Estimated by a model fitted to DFT

Task: estimate the ML-predicted HSE result for interstitial Li next to interstitial vanadium (V, which isn't a vacancy) in diamond cubic Si (Fd-3m).
Answer: binding energy (positive if they attract) (between neutral defects) 0.65 eV

Task: estimate the ML-estimated HSE06 result for the Nb_Si substitutional defect as a nearest neighbour of the Cu interstitial in alpha-quartz SiO2.
Answer: energy lowering upon pairing, Nb_Si(-1) + Cu_i(-1) → Nb_Si–Cu_i(-2) 0.29 eV

Q: What does ML-predicted HSE06 give for the In_Hf substitutional defect and the C_i defect side by side in monoclinic HfO2 (P21/c)?
A: The binding energy of the pair in charge state -4 is -0.39 eV.

Q: What does estimated HSE06 give for a nearest-neighbor pair of a H_i interstitial and K in place of one Zn atom in wurtzite ZnO?
A: The neutral complex dissociation energy is 3.58 eV.

Q: What does ML-HSE06 give for Ga at a site normally held by Sb as a nearest neighbour of the Co interstitial in zinc-blende GaSb?
A: The binding energy (attraction positive) for Ga_Sb(-1) + Co_i(+1) → Ga_Sb–Co_i(0) is 0.64 eV.

Task: estimate the surrogate HSE06 result for a complex of lutetium at a zirconium site and nitrogen replacing an oxygen atom in m-ZrO2.
Answer: binding energy associated with Lu_Zr(-1) + N_O(+2) → Lu_Zr–N_O(+1) 0.56 eV

Task: estimate the ML-predicted HSE06 result for Se at a site normally held by Te as a nearest neighbour of a single Ca atom replacing Cd in zinc-blende CdTe.
Answer: binding energy with pair and constituents neutral 0.23 eV

Q: What does ML-estimated HSE06 give for interstitial F next to interstitial N in diamond?
A: The pair binding energy at total charge 0 is 2.8 eV.

Task: estimate the surrogate HSE06 result for a Ga atom occupying an Al site next to a Ti atom occupying an Al site in zinc-blende AlAs.
Answer: fixed-charge binding energy (q = -1) 0 eV

Task: estimate the ML-predicted HSE06 result for a zinc atom occupying a hafnium site beside a tin atom occupying a hafnium site in HfSiO4 (I41/amd).
Answer: fixed-charge binding energy for Sn_Hf(0) + Zn_Hf(+1) → Sn_Hf–Zn_Hf(+1) 0.13 eV

Q: What does ML-HSE06 give for the nearest-neighbour configuration of F on the O sublattice and the Be-on-In substitution in bixbyite In2O3 (Ia-3)?
A: The binding energy (attraction positive) for Be_In(0) + F_O(+1) → Be_In–F_O(+1) is 0.5 eV.

Task: estimate the estimated HSE06 result for the first-neighbour pair formed by an interstitial Mn atom and one O atom in an interstitial position in wurtzite GaN.
Answer: binding energy evaluated at the conduction band's bottom 0.87 eV

Task: estimate the surrogate HSE06 result for Ca on Hf's site next to Na on Hf's site in Hf0.5Zr0.5O2 in hafnia's polar orthorhombic form, with Hf and Zr in alternate (001) planes.
Answer: binding energy in the neutral charge state 1.03 eV

Q: What does ML-predicted HSE06 give for a single Mg atom replacing Ga directly beside a single Na atom replacing Ga in InGaZnO4 (P2/m) (an ordered alloy)?
A: The charge-conserving binding energy for Mg_Ga(-1) + Na_Ga(-2) → Mg_Ga–Na_Ga(-3) is -0.83 eV.

Task: estimate the ML-estimated HSE06 result for the Se-on-O substitution directly beside P substituting for O in wurtzite BeO.
Answer: stabilization energy of the pair in P_O(+3) + Se_O(+1) → P_O–Se_O(+4) 0.32 eV

Task: estimate the surrogate HSE06 result for the Be_Al-C_O pair in corundum (Al2O3).
Answer: binding energy for E_F pinned at mid-gap -0.03 eV

Task: estimate the ML-HSE06 result for barium replacing a calcium atom paired with substitutional carbon on the fluorine sublattice in CaF2 (Fm-3m).
Answer: binding energy, neutral complex from neutral partners 0.54 eV

Task: estimate the ML-HSE06 result for calcium at a tin site paired with tantalum on the tin site in rutile SnO2 (P42/mnm).
Answer: binding energy of the neutral pair 2.95 eV

Task: estimate the ML-predicted HSE06 result for a nearest-neighbor pair of interstitial Fe and a Sc_Cu substitution in Cu2O (Pn-3m).
Answer: stabilization energy of the pair in Sc_Cu(0) + Fe_i(+1) → Sc_Cu–Fe_i(+1) 0.41 eV

Task: estimate the ML-predicted HSE06 result for a nearest-neighbor pair of zinc at an yttrium site and substitutional nitrogen on the oxygen sublattice in bixbyite Y2O3.
Answer: binding energy (positive if they attract) (between neutral defects) 1.87 eV

Task: estimate the ML-HSE06 result for substitutional Sn on the Ga site adjacent to B on the Ga sublattice in β-Ga2O3.
Answer: complex binding energy for total charge +1 0.14 eV

Task: estimate the surrogate HSE06 result for Fe at a site normally held by Ti next to an extra Cl atom between lattice sites in tetragonal SrTiO3 (I4/mcm).
Answer: stabilization energy of the pair in Fe_Ti(-1) + Cl_i(-1) → Fe_Ti–Cl_i(-2) 0.18 eV

Task: estimate the estimated HSE06 result for one F atom in place of a host C atom next to substitutional B on the Si site in 4H-SiC.
Answer: binding energy with pair and constituents neutral 4.21 eV

Task: estimate the ML-estimated HSE06 result for a nearest-neighbor pair of Li at a B site and substitutional C on the B sublattice in h-BN (P63/mmc).
Answer: pair binding energy at total charge 0 2.11 eV

Task: estimate the estimated HSE06 result for the Ni_i defect paired with Zr occupying one Al site at nearest-neighbour distance in wurtzite AlN (P63mc).
Answer: pair binding energy (Zr_Al(+1) + Ni_i(+2) → Zr_Al–Ni_i(+3)) -1.19 eV

Q: What does ML-predicted HSE06 give for K on Al's site next to interstitial Cu in rhombohedral LaAlO3?
A: The binding energy, neutral complex from neutral partners is 5.74 eV.

Q: What does ML-predicted HSE06 give for Al on Sn's site next to Li on Sn's site in litharge-type SnO?
A: The fixed-charge binding energy (q = 0) is 0.33 eV.

Q: What does ML-estimated HSE06 give for substitutional Zn on the La sublattice beside a Ca atom occupying a La site in hexagonal La2O3?
A: The binding energy for E_F pinned at the conduction band's bottom is -0.12 eV.

Task: estimate the surrogate HSE06 result for a complex of a B_In substitution and B at an In site in zinc-blende InP.
Answer: binding energy for E_F pinned at the valence band's top -0.24 eV

Q: What does surrogate HSE06 give for interstitial Co next to interstitial H in bulk 2H-MoS2?
A: The binding energy for all-neutral constituents is 1.06 eV.

Q: What does ML-predicted HSE06 give for a Ba atom occupying a Ce site paired with Ga in place of one O atom in ceria (CeO2) (Fm-3m)?
A: The pair binding energy (Ba_Ce(-2) + Ga_O(-1) → Ba_Ce–Ga_O(-3)) is 0.1 eV.

Q: What does ML-estimated HSE06 give for the Be_i-O_i pair in germanium?
A: The binding energy for all-neutral constituents is 0.67 eV.